At the ML-DFT-r2SCAN level, Co3W7 (10-10) in P63/m shows a work function of 4.6 eV.
At the ML-DFT-r2SCAN level, the (100) surface of PbO2 in C2 shows a work function of 6.8 eV.
According to ML-DFT-r2SCAN, ThCr2Si2-type TbIr2Si2 (100) has a work function of 4.3 eV.
According to ML-DFT-r2SCAN, ordered SrIn1.2Ga0.8Ir2 (102) in P4/mmm has a work function of 3.5 eV.
According to ML-DFT-r2SCAN, ErTa2N4 (111) in Cmcm has a work function of 3.3 eV.
At the ML-DFT-r2SCAN level, the (001) surface of SrRuO3 in Pnma shows a work function of 4.3 eV.
According to ML-DFT-r2SCAN, the (121) surface of Ir2TeO6 in Pmm2 has a work function of 5.6 eV.
According to ML-DFT-PBEsol, CoMoGa (010) in Cmcm has a work function of 4.7 eV.